ML estimates (not calculations)

Calculations on Cl on S's site in NdPdPt4S7 [Pc] with ML-HSE06 (remark: further charges may be stable; 4f levels left out) yield a transition level ε(0/-1) measured from the VBM of 1.09 eV.
With ML-HSE06, we obtain for AlCuPt<sub>2</sub>Au<sub>5</sub>S<sub>4</sub> [No. 121] a predicted bandgap energy of 0.00 eV.
With ML-r2SCAN, we obtain for the (100) surface of C16H12K2O6 [P21/c] (from the bulk band edges) an ionization potential of 5.17 eV.
Calculations on KTlHIF<sub>2</sub> [No. 36] with ML-r²SCAN+rVV10 yield an electron band mass of 0.61 m₀.
With ML-r²SCAN+rVV10, we obtain for a C15 YNi<sub>2</sub>(110)/cubic LiBr(100) stack, fit 2 (remark: this method failed a lab check) a separation work of 0.73 J m-2.
With ML-r2SCAN, we obtain for the (211) surface of HfTi5Si4 [P4/m] a surface energy per unit area of 2.13 J m-2.
With ML-r²SCAN+U, we obtain for LiNiGeO<sub>4</sub> [No. 74] a hole effective mass of 1.95 m₀.
With ML-r2SCAN, we obtain for the (10-11) surface of Ba3In2 [R-3] a surface energy per unit area of 0.44 J m-2.
Calculations on a tetragonal CuAu(101)/tetragonal WO<sub>3</sub>(001) stack with ML-r²SCAN+rVV10 (remark: this method failed a lab check) yield a separation work of 0.67 J m-2.
With ML-r²SCAN+rVV10, we obtain for a bcc W(110)/orthorhombic Si<sub>2</sub>N<sub>2</sub>O(100) stack, fit 2 (remark: this method failed a lab check) a separation work of 3.36 J m-2.
With ML-r²SCAN+rVV10 with HSE06 band edges, we obtain for Pa-3 RuS2(100) on Fm-3m LaN(100) a VBM of RuS<sub>2</sub> relative to LaN of -1.15 eV.
With ML-r2SCAN, we obtain for amorphous Co<sub>59</sub>B<sub>31</sub>P<sub>10</sub> (at.%) (remark: a learned potential made the glass; the modulus is about 15% above a fully relaxed glass's) an E-modulus of 205 GPa.
Calculations on Td-MoTe<sub>2</sub>/WSi<sub>2</sub>N<sub>4</sub> monolayer with ML-r²SCAN+rVV10 yield an unrelaxed separation energy per unit area of 0.27 J m-2.
Calculations on a Ni<sub>3</sub>Al/Ge(001) stack with ML-r²SCAN with HSE06 band edges (remark: this method failed a lab check) yield an electron injection barrier of 0.56 eV.
With an ML model of a dielectric-dependent hybrid + SOC, we obtain for the β-Al<sub>0.75</sub>Ga<sub>1.25</sub>O<sub>3</sub>–β-Al<sub>1.5</sub>In<sub>0.5</sub>O<sub>3</sub> heterointerface (substrate: β-Al<sub>1.25</sub>Ga<sub>0.75</sub>O<sub>3</sub>(−201)) (remark: this method failed a lab check) a CBM of β-Al<sub>1.5</sub>In<sub>0.5</sub>O<sub>3</sub> relative to β-Al<sub>0.75</sub>Ga<sub>1.25</sub>O<sub>3</sub> of 0.27 eV.
Calculations on a film of trigonal CaZn<sub>2</sub>As<sub>2</sub>(10-11) on SiC(110) (F-43m) with ML-r²SCAN+rVV10 with HSE06 band edges yield a VBM of CaZn<sub>2</sub>As<sub>2</sub> relative to SiC of 1.43 eV.
Calculations on NaMgMoCl<sub>6</sub> [No. 163] with ML-r²SCAN+U+rVV10 yield a heat of formation of -1.74 eV per atom.
Calculations on AlAs0.8125P0.1875/Cd0.125Mg0.875S0.9375Se0.0625 on InP(110) with ML-HSE06 + SOC (remark: this method failed a lab check) yield a CBM of Cd<sub>0.125</sub>Mg<sub>0.875</sub>S<sub>0.9375</sub>Se<sub>0.0625</sub> relative to AlAs<sub>0.8125</sub>P<sub>0.1875</sub> of -0.01 eV.
With ML-HSE06, we obtain for a S substitutional on F (S<sub>F</sub>) in ZnAu<sub>2</sub>F<sub>8</sub> [No. 14] (remark: further charges may be stable) a transition level ε(+1/0) measured from the VBM of 1.57 eV.
With ML-r²SCAN with hybrid band edges, we obtain for the amorphous La<sub>0.9</sub>Ca<sub>0.1</sub>O<sub>1.45</sub>–MoTe<sub>2</sub> monolayer interface (remark: a learned potential made the glass; this method failed a lab check) an electron injection barrier of 3.17 eV.
With ML-r²SCAN with HSE06 band edges, we obtain for an Au<sub>2</sub>Pb/diamond(001) stack (remark: this method failed a lab check) an electron injection barrier of 4.33 eV.
With ML-HSE06, we obtain for In on the Mg site (In<sub>Mg</sub>) in MgIn<sub>2</sub>GeSb<sub>4</sub> [No. 121] (remark: further charges may be stable) a transition level ε(+1/0) measured from the VBM of 0.70 eV.
With ML-r²SCAN+rVV10, we obtain for K<sub>2</sub>HfNiSb<sub>2</sub> [No. 129] a heat of formation of -0.56 eV per atom.
With ML-r²SCAN+rVV10, we obtain for P-3m1 La2O2Se(0001) on Im-3m V(100), fit 2 (remark: this method failed a lab check) a separation work of 2.18 J m-2.
Calculations on CaRh2GeRe [I4mm] with ML-r2SCAN yield a ħω_p of 3.69 eV.
Calculations on Nb<sub>3</sub>CO<sub>2</sub> [No. 70] with ML-r2SCAN yield a G-modulus of 113 GPa.
With ML-r²SCAN+rVV10, we obtain for an orthorhombic CsCuO(110)/γ′-Cu<sub>3</sub>Al(100) stack (remark: this method failed a lab check) a separation work of 0.44 J m-2.
With ML-r2SCAN, we obtain for the (001) facet of FeNi<sub>3</sub>P<sub>2</sub> [No. 72] a vacuum work function of 4.82 eV.
Calculations on a neutral La vacancy in La2RhGe3 [C2221] (La-rich) with ML-r²SCAN+rVV10 yield an energy of formation of 4.72 eV.
Calculations on YbTl<sub>2</sub>PdAu<sub>4</sub> [No. 156] with an ML model of the bands' velocities (r²SCAN, with PBEsol's spin-orbit correction) yield a ħω_p (r²SCAN) of 3.93 eV.
Calculations on the amorphous Ta<sub>0.6</sub>Si<sub>0.4</sub>O<sub>2.3</sub>–MoS<sub>2</sub> monolayer interface with ML-r²SCAN with hybrid band edges (remark: a learned potential made the glass; this method failed a lab check) yield an electron injection barrier of 1.33 eV.
Calculations on interstitial Rb (Rb<sub>i</sub>) diffusion in RbGaSe<sub>2</sub> [No. 166] (path: the easiest) with ML-r²SCAN on a learned potential's paths yield an activation barrier for hopping of 0.17 eV.